Read every value below as a machine-learned estimate of what the stated method would give, not as a calculation or measurement. Some random noise has been added.

The surrogate r2SCAN prediction for the interface segregation energy of one Sn atom in place of a host Ge atom at the buried interface of PtGe2-covered Ge(111) (remark: an idealized interface) is about -0.5 eV.
Going by surrogate r2SCAN, the segregation energy per dopant atom for an interface between IrSi (MnP type) and Si(110) containing F at an interstitial site (remark: an idealized interface) should be about -1.36 eV.
Applied to substitutional As at the ScSi/Ge(001) interface (remark: an idealized interface), surrogate r2SCAN gives the solute segregation energy (energy with the dopant at its preferred interface site less that with it in the semiconductor) as about -1.1 eV.
With the surrogate r2SCAN functional, the dopant segregation energy for substitutional Bi placed at the LaGe-on-Ge(110) interface (remark: an idealized interface) works out to about -1.5 eV.
Note on an interface between Pt (fcc) and Si(111) containing an extra Na atom between lattice sites (remark: an idealized interface): best-site segregation energy with surrogate r2SCAN is -1.78 eV.
Estimated segregation energy (energy change on moving the dopant from inside the semiconductor to its most stable interface site) for an extra Mn atom between lattice sites at the Sr (fcc)/Si(110) interface (remark: an idealized interface) (surrogate r2SCAN): -2.1 eV.
Surrogate r2SCAN | the Bi-on-Si substitution at the buried interface of TiPt3-covered Si(001) (remark: an idealized interface) | interfacial segregation energy (energy at the preferred interface site, taking the semiconductor interior as zero) | about -0.6 eV
The best-site segregation energy (interface minus semiconductor interior) for the TiPdGe/Si(001) interface with a single Pd interstitial (remark: an idealized interface), according to surrogate r2SCAN, is about -1.4 eV.
For the Ni_i defect placed at the Zr5Te4-on-Si(110) interface (remark: an idealized interface), the dopant segregation energy (best interface site relative to the semiconductor interior, negative if the interface is preferred) expected from surrogate r2SCAN is about -2.6 eV.
Next is an interstitial Au atom at the interface of Os on Si(110) (remark: an idealized interface), where surrogate r2SCAN puts the solute segregation energy (energy with the dopant at its preferred interface site less that with it in the semiconductor) at -2.0 eV.
For an extra Ni atom between lattice sites at the interface between amorphous Hf0.7Al0.3O1.59N0.18 and SiGe(001) (remark: an idealized interface; a learned potential made the glass), surrogate r2SCAN gives the minimum segregation energy (interface minus semiconductor interior, at the most favourable site) as 0.2 eV.
For Sb on the Si sublattice at the buried interface of Ni2Ge-covered Si(110) (remark: an idealized interface), surrogate r2SCAN gives the interface segregation energy (referenced to the dopant inside the semiconductor, negative if the best interface site attracts it) as about -0.96 eV.
If you need the segregation energy per dopant atom for the Mo_i defect sitting between the Pd film and the Si(001) surface (remark: an idealized interface), surrogate r2SCAN gives -2.0 eV.
The entry for the Cl_i defect at the Si(110) face beneath a layer of PdGa (remark: an idealized interface) records the surrogate r2SCAN bulk-to-interface segregation energy as about -3.3 eV.
Evaluating the bulk-to-interface transfer energy (dopant energy at the best interface site minus that in the semiconductor) for an interface between Eu (bcc) and SiGe(001) containing substitutional N (remark: an idealized interface) with surrogate r2SCAN gives -5.0 eV.
Q: What is the surrogate r2SCAN minimum segregation energy (interface minus semiconductor interior, at the most favourable site) for the Ti interstitial placed at the Sc (hcp)-on-Si(001) interface (remark: an idealized interface)? A: -1.97 eV.
This section concerns Mg on a host lattice site located at the SiGe(001)/Y3Si5 boundary (remark: an idealized interface), whose segregation energy (minimum dopant energy over interface sites minus its energy within the semiconductor) in surrogate r2SCAN is about -1.4 eV.
